Surrogate-model predictions

- monoclinic hafnia, In-Cr pair (In_{Hf}–Crᵢ): ML-predicted HSE (remark: shallow levels aren't counted) transition level ε(1+/2+) measured from the VBM 2.45 eV